Estimated by a model fitted to DFT

surrogate r²SCAN+rVV10 predicts that a chromium(110)/indium tantalate (110) stack (remark: this method failed a lab check: work of separation) has an ideal work of separation (W_sep) of 2.4 J m⁻².

surrogate r²SCAN+rVV10 gives Fm-3m YB12(110) on Pm-3m ThTe(110) an ideal work of separation (W_sep) of 3.1 J m⁻².